Rough figures, taken from calculations and perturbed at random.

The approximate r2SCAN energy barrier for three-dimensional migration for vacancy-mediated Fe diffusion on the Al sublattice in AlAs (aluminum arsenide) (No. 216, zinc-blende, q=-3, unpaired electrons: 5) is 1.85 eV.
For a system consisting of a Be–Mn defect pair (Be(i)–Mn(Ga)) in wurtzite gallium(III) nitride (No. 186), the approximate r2SCAN complex binding energy ((Mn(Ga)-Be(i))^••• from Mn(Ga)^• + Be(i)^••, > 0 is attractive) is about -0.94 eV.
The short answer is that the approximate HSE06 complex binding energy (neutral defects, > 0 is attractive) for a Sc–N defect pair (Sc(Hf)–N(O)) in polar orthorhombic hafnia (No. 29) is 1.90 eV.
Checked the approximate HSE06 complex binding energy ((Zr(Hf)-Cu(i))′ from Zr(Hf)^× + Cu(i)′, > 0 is attractive) for a Cu–Zr defect pair (Cu(i)–Zr(Hf)) in monoclinic hafnia and got 0.0 eV.
Approximate r2SCAN (VASP, relaxed) n-SBH change for the amorphous Ti0.50(Si,Ge)0.50 contact to Si0.5Ge0.5 with Si replaced by S at film site 7 (neighbouring atoms 7 Ti, 2 Ge and 1 Si, wide sample 3): about -0.09 eV.
Using approximate HSE06, we find that the complex binding energy ((P(Si)-Va(C))^• from P(Si)^• + Va(C)^×, > 0 is attractive) for a vacancy–P defect pair (Va(C)–P(Si)) in 3C-silicon carbide (No. 216) is 0.93 eV.
Approximate HSE06 migration barrier along [0 0 1] for Al migration by the vacancy mechanism in ZrO2 (P21/c, monoclinic, on Zr's site, paired with a vacancy of Zr, charge -5) (remark: The guest and the vacancy have formal charges of one sign, so they may repel, and be kept together only by the definition): 1.9 eV.
The approximate HSE06 + SOC data give the valence band discontinuity ΔEv (positive if higher in ZnS0.3125Se0.6875) for the ZnSSe (68.75% Se)–ZnCdS (75% Zn) heterointerface, strained to ZnS0.3125Se0.6875 (001) as about 0.59 eV.
The approximate r2SCAN result for the shift of the VBO and CBO (Al0.25Ga0.75N − GaN) of Sb in place of N at the interface of Al0.25Ga0.75N on GaN(0001) (2.85×10¹⁴ per cm²) is -0.1 eV.
The approximate r2SCAN number for the migration barrier along [0 0 1] of Na interstitial migration in Si2N2O (disilicon dinitride oxide) (No. 36, orthorhombic, q=+1) is about 0.26 eV.
Approximate PBE0 predicts the complex binding energy ((N(O)-Va(O))^× from N(O)′ + Va(O)^•, > 0 is attractive) for a vacancy–N defect pair (Va(O)–N(O)) in hexagonal lanthana (remark: a level of N_O–v_O may be missing) to be 0.1 eV.
In this work, the impurity energy difference (Al0.25Ga0.75As bulk minus GaAs bulk) for substitutional P on the As site at the Al0.25Ga0.75As/GaAs(001) interface (1.56×10¹⁴ cm⁻²) at the approximate r2SCAN level is -0.20 eV.
The approximate r2SCAN+rVV10 with HSE06 band edges valence band discontinuity ΔEv (positive if higher in PtTeSe) for 1L-PtTe2/1L-PtTeSe (remark: unreliable, as it has next to no gap; this method failed a lab check: barrier for holes) is about -1.3 eV.
Our approximate HSE06 estimate of the complex binding energy (neutral defects, > 0 is attractive) for a Ga–Ga defect pair (Ga(Ti)–Ga(Ti)) in rutile titania (No. 136) (remark: sensitive to the host's soft mode; Ga_Ti–Ga_Ti can rearrange into a lower defect) is about 0.0 eV.
For a system consisting of a Na–S defect pair (Na(i)–S(O)) in α-quartz silicon dioxide (remark: S_O–Na_i(+3) may not be converged; the host may rearrange around S_O–Na_i(+3)), the approximate r2SCAN ε(3+/0) − Ev is 1.12 eV.
Q: What is the approximate HSE06 complex binding energy (neutral defects, > 0 is attractive) for a Si–Al defect pair (Si(Ge)–Al(Ge)) in alpha-quartz germania (No. 152)? A: about 0.06 eV.
Estimated conduction band discontinuity ΔEc (positive if higher in Si3N4) for the trigonal Si3N4 (10-10)/c-BN (110) interface (approximate r2SCAN+rVV10 with HSE06 band edges): 0.73 eV.
